{"compound": "LiTeOF₅", "space_group": "#139", "method": "ML-DFT-r2SCAN", "incompressibility [GPa]": 26.5}
{"compound": "C₈H₁₆Cu₄I₄S₄", "space_group": "#85", "method": "ML-r2SCAN and r2SCAN+rVV10", "static dielectric constant ε_0": 4.86}